Surrogate-model predictions for possibly hypothetical materials (not simulated directly):

Within ML-r2SCAN, Zr$_{2}$Ni$_{9}$Sn [No. 123] is found to have a R at λ = 450 nm of 56.1 %. Pd$_{2}$MnZn [No. 225] was studied in ML-r2SCAN, where its phonon cutoff frequency equals 229 cm-1. A neutral O vacancy in Pb2Ta2O7 [Fd-3m] (O-rich) was studied in ML-r2SCAN, where its energy of formation with atoms fixed at their unrelaxed positions equals 4.43 eV. TiVMoCo [No. 216] was studied in ML-r2SCAN, where its abs. cross section per particle volume (small sphere in water, 400–700 nm) equals 8.00 μm²/μm³.